Rough figures, taken from calculations and perturbed at random

[approximate HSE06] CuAu-I ordered InGaAs2 (P-4m2), Be on Ga's site next to Te on As's site, an ordered alloy: Eb (energy released on pairing) for neutral pair from neutral constituents = 1.56 eV
[approximate HSE06] h-BN (P63/mmc), Mg on B's site next to a vacancy of B (remark: Mg_B–v_B(-4) may not be converged; Mg_B–v_B can rearrange into a lower defect; v_B(-3) may not be converged; v_B can rearrange into a lower defect): Eb (energy released on pairing) for Mg(B)⁻¹ + Va(B)⁻³ -> (Mg(B)-Va(B))⁻⁴ = -0.44 eV
[approximate HSE06] ordered Hf₀.₅Zr₀.₅O₂ (Pc, #7), Hᵢ–Va(Zr) complex, ordered alloy (remark: v_Zr–H_i(-5) may not be converged): (−3/−5) transition level above the valence band = 5.69 eV
[approximate HSE06] tungstenite (tungsten disulfide) (P6₃/mmc, #194), N(S)–N(S) complex (remark: N_S–N_S(-1) has its parts in two layers): Eb (energy released on pairing) for N(S)⁻¹ + N(S)⁰ -> (N(S)-N(S))⁻¹ = 0.43 eV